Estimated by a model fitted to DFT

With estimated r2SCAN+rVV10, we obtain for the Nb2C(100)/Cu2CdSiS4(010) interface (remark: this method failed a lab check: work of separation) a work of separation of 2.2 J/m².